Calculated results with some random noise added

When the O vacancy paired with the O vacancy in α-quartz SiO2 is calculated with approximate HSE06 (remark: v_O–v_O(+2) may not be converged), the ε(+2/0) measured down from the conduction band edge is 4.78 eV.
When vacancy-mediated Si diffusion in Pt (Fm-3m) (fcc, on Pt's site, paired with a vacancy of Pt) is calculated with approximate r2SCAN (remark: The final single points moved r2SCAN's barrier by -0.10 eV, so it depends on the k-points, or on which electronic state a run finds), the migration barrier (in all three dimensions) is 0.39 eV.
We ran approximate HSE06 on Mg occupying one Cu site next to Mg substituting for Cu in cuprite Cu2O (remark: the host may rearrange around Mg_Cu–Mg_Cu(0)) and found that its ε(+2/0) − E_V is 0.99 eV.
When Lu replacing a Hf atom paired with substitutional Si on the Hf sublattice in m-HfO2 is calculated with approximate HSE06, the pair binding energy at total charge 0 is 0.47 eV.
When the nearest-neighbour pair of a single As atom replacing Te and the H_i defect in zinc-blende CdTe (F-43m) is calculated with approximate HSE06, the association energy for As_Te(-1) + H_i(+1) → As_Te–H_i(0) is 1.28 eV.
When the C_Ge-Li_i pair in germanium is calculated with approximate HSE06, the Fermi-level-dependent binding energy at mid-gap is 0.01 eV.
When a Ca vacancy paired with interstitial F in CaF2 (Fm-3m) is calculated with approximate HSE06 (remark: the host may rearrange around v_Ca–F_i(+1)), the location of ε(+1/0) above the valence band edge is 1.04 eV.
When a complex of B on the Al sublattice and a single N vacancy at nearest-neighbour separation in wurtzite AlN (P63mc) is calculated with approximate HSE06 (remark: B_Al–v_N(-3) can rearrange into a lower defect; B_Al–v_N can rearrange into a lower defect), the -1/-3 level, VBM-referenced is 5.04 eV.
We ran approximate HSE06 on N on O's site next to a vacancy of O in rutile GeO2 and found that its ε(+2/+1) above the valence band maximum is 1.39 eV.
We ran approximate HSE06 on B at a Si site next to substitutional Sc on the Si sublattice in 4H-SiC (P63mc) and found that its binding energy (positive if they attract) (between neutral defects) is 0.87 eV.
We ran approximate HSE06 on a F atom occupying an O site next to a H atom at an interstitial site in monoclinic ZrO2 and found that its binding energy (positive if they attract) (F_O(+1) + H_i(-1) → F_O–H_i(0)) is 0.22 eV.
When the 1NN complex of one B atom in place of a host Si atom with Si at an interstitial site in silicon is calculated with approximate HSE06, the ε(+1/-1) referenced to the valence band edge is 0.93 eV.
When the nearest-neighbour pair of one W atom in place of a host In atom and the V_Ga defect in crystalline InGaZnO4, with Ga and Zn ordered in rows is calculated with approximate HSE06 (remark: W_In–v_Ga(0) can rearrange into a lower defect; W_In–v_Ga can rearrange into a lower defect; the host may rearrange around v_Ga(0); v_Ga can rearrange into a lower defect), the neutral complex dissociation energy is 5.83 eV.
When a vacant Mo site with the F_S substitutional defect as its nearest neighbour in 2H-MoS2 is calculated with approximate HSE06, the neutral-state association energy is 2.81 eV.
When interstitial manganese diffusion in HfZrO4 (Pc) (ordered ferroelectric, charge 0, unpaired electrons: 1) is calculated with approximate r2SCAN (remark: If the spin changes on the way, to 3 unpaired electrons, the barrier in r2SCAN could be as low as 1.76 eV; If the spin changes on the way, to 3 unpaired electrons, the barrier in HSE06 could be as low as 1.50 eV), the migration barrier (along [1 0 0]) is 2.18 eV.
We ran approximate HSE06 on C on Al's site next to F on O's site in alpha-Al2O3 (R-3c) (remark: C_Al–F_O(-4) can rearrange into a lower defect; C_Al–F_O(-4) has rearranged away from the named sites; C_Al–F_O(-4) may not be converged; C_Al–F_O can rearrange into a lower defect; the host may rearrange around C_Al(-3)) and found that its energy gain upon C_Al(-3) + F_O(-1) → C_Al–F_O(-4) is 5.39 eV.